Surrogate-model predictions for known or invented materials (not simulated directly):

ML-DFT-r2SCAN gives the (010) surface of AgCo2O4 (Cm) an ionization potential of 5.4 eV.
ML-DFT-r2SCAN predicts that the (010) surface of P$_2$Rb$_6$S$_4$Se$_3$Te (P$\bar{1}$) has an ionization potential of 4.0 eV.
ML-r²SCAN+rVV10 gives the (011) surface of Ga$_2$Se$_4$Si (I222) an ionization potential of 5.7 eV.
ML-DFT-r2SCAN gives the (010) surface of AsRuS (Pc) an ionization potential of 5.2 eV.
ML-DFT-r2SCAN predicts that the (10$\bar{1}$) surface of Ba$_2$SnTe$_4$ (P2$_1$/m) has an ionization potential of 4.2 eV.
ML-DFT-r2SCAN gives the (11-2) surface of ScAlI3 (P21/c) an ionization potential of 4.7 eV.
ML-DFT-r2SCAN gives the (001) surface of Li$_3$S$_6$Sc$_2$Ti (C2/m) an ionization potential of 2.9 eV.
ML-r²SCAN+U gives the (100) surface of CuFeLaO$_6$Pb (Pc) an ionization potential of 5.9 eV.